README: all listed values are machine-learned estimates of what the stated method would give and should not be cited as calculations or measurements. Some random noise has been added.

The value we adopt for the ML-predicted r2SCAN+rVV10 work of separation of an overlayer of Mg(0001) on rock salt-type LiF(110) with Si impurities at 7.7e14 cm⁻² at the buried interface (remark: this method failed a lab check: a work of adhesion's change between two substrates) is 1.0 J/m².
For the relaxed separation work of a film of Ag(001) on rock salt-type ZrN(001) with 0.92 ML of Zr at the interface (remark: not checked against measurements), ML-predicted r2SCAN yields 2.2 J/m².
With ML-predicted r2SCAN+rVV10, the relaxed separation energy per unit area for the Al(001)/rock salt-type MgO(001) boundary decorated with S at an areal density of 13.9 nm^-2 (remark: this method failed a lab check: a work of adhesion's change between two substrates) is 0.40 J/m2.
At the ML-predicted r2SCAN+rVV10 level, the relaxed adhesion energy (work per area to split the interface, minimized over which surface keeps the impurity) for the Nb(110)/Zr-ended CaZrO3(010) (orthorhombic perovskite structure) junction incorporating B at a dose of 6.2e14 cm^-2 (remark: this method failed a lab check: a work of adhesion's change between two substrates) is 2.0 J/m².
Method: ML-predicted r2SCAN; property: relaxed adhesion energy (work per area to split the interface, minimized over which surface keeps the impurity); structure: a film of Au(111) on Pd-ended PdCoO2(0001) (delafossite structure) with S at 0.43 monolayer coverage at the interface (remark: not checked against measurements); value: 0.29 J/m2.
In the ML-predicted r2SCAN description of the interface between Pb(001) and B-ended aluminium diboride-type NbB2(0001) containing 11.0 atoms/nm² of H (remark: not checked against measurements), the relaxed work of adhesion is 0.16 J/m².
The work of adhesion (energy per area to part the interface into relaxed surfaces, leaving the impurity where the energy is lower) for an overlayer of Pb(001) on X2 oxyorthosilicate-type Y2SiO5(001) with S at a dose of 8.3e14 cm^-2 at the buried interface (remark: this method failed a lab check: a work of adhesion's change between two substrates), according to ML-predicted r2SCAN+rVV10, is about 0.59 J/m2.
